{"formula": "Ba4O11Y4", "sg": "Pm", "xc": "ML-r2SCAN shifted to the HSE06 gap", "Δn(λ → ∞)": 0.04}
{"formula": "CuF8W", "sg": "P-1", "xc": "ML-r2SCAN+rVV10 shifted to the HSE06 gap", "Δn(λ → ∞)": 0.05}
{"formula": "Br4La4O3", "sg": "Pmm2", "xc": "ML-r2SCAN shifted to the HSE06 gap", "Δn(λ → ∞)": 0.3}
{"formula": "CoSe4SmSr", "sg": "P21/m", "xc": "ML-r2SCAN+rVV10 shifted to the HSE06 gap", "Δn(λ → ∞)": 0.4}
{"formula": "As2BeGeNa2", "sg": "P3m1", "xc": "ML-r2SCAN shifted to the HSE06 gap", "Δn(λ → ∞)": 0.5}
{"formula": "Hg8H24Cl2PdN4Te8", "sg": "P-1", "xc": "ML-r2SCAN+rVV10 shifted to the HSE06 gap", "Δn(λ → ∞)": 0.27}
{"formula": "CsO3RbSe", "sg": "P-3m1", "xc": "ML-r2SCAN shifted to the HSE06 gap", "Δn(λ → ∞)": 0.09}
{"formula": "NaIn4Ag3W4O20", "sg": "C2/c", "xc": "ML-r2SCAN shifted to the HSE06 gap", "Δn(λ → ∞)": 0.06}
{"formula": "BNbO4", "sg": "Cmmm", "xc": "ML-r2SCAN shifted to the HSE06 gap", "Δn(λ → ∞)": 0.22}
{"formula": "Ba2PtS4", "sg": "I41/acd", "xc": "ML-r2SCAN shifted to the HSE06 gap", "Δn(λ → ∞)": 0.4}
{"formula": "CdSe4SnTl2", "sg": "I-42m", "xc": "ML-r2SCAN+rVV10 shifted to the HSE06 gap", "Δn(λ → ∞)": 0.16}
{"formula": "AcK3Te9U2", "sg": "P-3m1", "xc": "ML-r2SCAN shifted to the HSE06 gap + spin-orbit coupling", "Δn(λ → ∞)": 0.20}
{"formula": "Li4P2Zn", "sg": "P-1", "xc": "ML-r2SCAN+rVV10 shifted to the HSE06 gap", "Δn(λ → ∞)": 0.15}
{"formula": "C26H38NaN4O8", "sg": "P1", "xc": "ML-r2SCAN+rVV10 shifted to the HSE06 gap", "Δn(λ → ∞)": 0.25}
{"formula": "Cl5ORb2W", "sg": "I4mm", "xc": "ML-r2SCAN+U+rVV10 shifted to the HSE06 gap", "Δn(λ → ∞)": 0.03}
{"formula": "CdCl2O2Sr2", "sg": "C2/m", "xc": "ML-r2SCAN shifted to the HSE06 gap", "Δn(λ → ∞)": 0.04}
{"formula": "AlRb3Te3", "sg": "C2/m", "xc": "ML-r2SCAN shifted to the HSE06 gap", "Δn(λ → ∞)": 0.07}
{"formula": "Br10Cl4H2I2K14Te", "sg": "P1", "xc": "ML-r2SCAN+rVV10 shifted to the HSE06 gap", "Δn(λ → ∞)": 0.021}
{"formula": "AlLaN22P12", "sg": "Cc", "xc": "ML-r2SCAN+rVV10 shifted to the HSE06 gap", "Δn(λ → ∞)": 0.03}
{"formula": "Y3Ag3HfO8", "sg": "R-3m", "xc": "ML-r2SCAN shifted to the HSE06 gap + spin-orbit coupling", "Δn(λ → ∞)": 0.06}
{"formula": "AgFeMn2Se4", "sg": "I-42m", "xc": "ML-r2SCAN+rVV10 shifted to the HSE06 gap", "Δn(λ → ∞)": 0.05}
{"formula": "Tl2TiI2Cl4", "sg": "P-1", "xc": "ML-r2SCAN+rVV10 shifted to the HSE06 gap", "Δn(λ → ∞)": 0.15}
{"formula": "Rb3LiGeO4", "sg": "I-42m", "xc": "ML-r2SCAN shifted to the HSE06 gap", "Δn(λ → ∞)": 0.006}
{"formula": "In2S2BrCl", "sg": "Pmm2", "xc": "ML-r2SCAN shifted to the HSE06 gap + spin-orbit coupling", "Δn(λ → ∞)": 0.12}